Surrogate-model predictions

Task: estimate the surrogate r2SCAN+rVV10 result for orthorhombic Ni2Si(001)/cubic Cs2PbCl6(100) (remark: this method failed a lab check: work of separation).
Answer: work of separation 0.4 J/m²

Task: estimate the surrogate r2SCAN+rVV10 result for cubic ZnSe2(100)/tetragonal SrTiN2(001).
Answer: work of separation 0.6 J/m²

Q: What does surrogate r2SCAN+rVV10 give for body-centered cubic Ta(111)/3C-Ag(110)?
A: The work of separation is 3.3 J/m².

Task: estimate the surrogate r2SCAN+rVV10 result for tetragonal MnPd(001)/cubic Co2MnSi(110).
Answer: work of separation 3.8 J/m²

Task: estimate the surrogate r2SCAN+rVV10 result for orthorhombic AlGaN2(010) [wurtzite (10-10)]/tetragonal LuVO4(110).
Answer: work of separation 1.3 J/m²

Task: estimate the surrogate r2SCAN+rVV10 result for K(110) on LaScO3(010) (orthorhombic perovskite structure) (remark: this method failed a lab check: a work of adhesion's change between two substrates).
Answer: work of separation 0.8 J/m²

Task: estimate the surrogate r2SCAN+rVV10 result for hexagonal NiAs(10-10)/face-centered cubic Al(110).
Answer: work of separation 1.7 J/m²

Q: What does surrogate r2SCAN+rVV10 give for Fd-3m LaRu2(110) on P4/mcc NbTe4(110)?
A: The work of separation is 2.3 J/m².

Q: What does surrogate r2SCAN+rVV10 give for orthorhombic CaTi2O4(001)/cubic NaCl(110) (remark: this method failed a lab check: work of separation)?
A: The work of separation is 0.6 J/m².

Task: estimate the surrogate r2SCAN+rVV10 result for hexagonal Hf5Al3N(0001)/trigonal Ti2O(0001).
Answer: work of separation 4.3 J/m²

Q: What does surrogate r2SCAN+rVV10 give for cubic PbS(100)/cubic VFeSb(110)?
A: The work of separation is 1.6 J/m².

Q: What does surrogate r2SCAN+rVV10 give for orthorhombic Ni3B(001)/rhombohedral RbTbSe2(10-11) (remark: this method failed a lab check: work of separation)?
A: The work of separation is 1.2 J/m².

Q: What does surrogate r2SCAN+rVV10 give for anti-Ruddlesden-Popper Na4OI2(001)/scheelite-type CaWO4(001)?
A: The work of separation is 0.3 J/m².

Task: estimate the surrogate r2SCAN+rVV10 result for marcasite-type NiSb2(010)/hexagonal GaN(11-20) (remark: this method failed a lab check: work of separation).
Answer: work of separation 0.8 J/m²

Task: estimate the surrogate r2SCAN+rVV10 result for P4/mmm CoPt(101) on P63/mmc Dy(0001).
Answer: work of separation 3.9 J/m²

Task: estimate the surrogate r2SCAN+rVV10 result for the ZnF2(110)–Pt3Sn(111) interface (remark: this method failed a lab check: a work of adhesion's change between two substrates).
Answer: work of separation 0.8 J/m²